Surrogate-model predictions

## α-Al₂O₃, N-Hf pair (Nᵢ–Hf(Al))
estimated hybrid DFT (HSE06) results
association energy for Hf(Al)′ + Nᵢ′ → (Hf(Al)-Nᵢ)′′ (> 0 is attractive): 0.86 eV